These calculated values have been blurred a little, so none is exact.

For gallium(II) sulfide monolayer supported on palladium(100) (remark: this method failed a lab check: a barrier's change between two contacts, against spectra), we find the approximate r2SCAN+rVV10 with HSE06 band edges Ec − EF at the interface to be about 1.1 eV.
For Sr on Hf's site next to a vacancy of O in HfO2 (Pca21), the E_bind ((Sr_Hf-V_O) (q = 0) formed from Sr_Hf (q = -2) + V_O (q = +2), positive = bound) at the approximate HSE06 level of theory is about 1.94 eV.
With the approximate r2SCAN+rVV10 functional, the ideal work of separation for F-43m CdS(110) on I4/mmm Bi2O2Se(103) works out to about 0.71 J/m2.
With exchange and correlation described by approximate HSE06, the E(2+/+) - E_VBM for the Ca_Zr–N_O pair in monoclinic zirconium oxide (P21/c) is 1.84 eV.
System: diffusion of the Mo_Co-V_Co complex in fluorite-type cobalt disilicide (Fm-3m); functional: approximate r2SCAN; energy of the highest-lying transition state in which the impurity atom moves: 2.38 eV.
The approximate r2SCAN functional places the grain boundary segregation energy for the lowest-energy site for B-doped Mo at 600 K at -3.64 eV.
For diffusion of the Au_Ta-V_Ta complex in bcc elemental tantalum (Im-3m), the approximate r2SCAN vacancy formation energy is about 3.35 eV.
Approximate r2SCAN | Ru migration by the vacancy mechanism in W (Im-3m, bcc, on W's site, paired with a vacancy of W) | dopant–vacancy binding energy (positive for a bound pair) | 0.52 eV
Entry for Zn incorporated on Ge or Si sites at the boundary between the Si0.75Ge0.25 layer and the underlying Si(110) (at a coverage of 1.19 × 10¹⁴ atoms cm⁻²) (remark: the alloy is an ordered stand-in): approximate r2SCAN dopant energy at the interface relative to that in bulk Si0.75Ge0.25 = 0.02 eV.
For a system consisting of B in place of Si at the interface of GaP on Si(001) (1.69×10¹⁴ per cm²), the approximate r2SCAN dopant segregation energy (interface minus Si bulk) is -0.26 eV.
Note that the approximate r2SCAN+rVV10 with HSE06 band edges valence band offset (BeTe relative to La2Hf2O7) for the beryllium telluride (110)/lanthanum hafnate (110) heterointerface is 3.1 eV.
For the Li_Zn–V_Zn pair in wurtzite zinc monoxide (P63mc) (remark: Li_Zn–v_Zn(+1) can rearrange into a lower defect), the approximate HSE06 E(+/0) - E_VBM is about 0.4 eV.
The approximate r2SCAN+rVV10 with HSE06 band edges functional places the EF − Ev at the interface for the dinickel silicide (100)/tetragonal hafnium oxide (001) interface (remark: this method failed a lab check: a barrier's change between two metals on one substrate) at 4.83 eV.
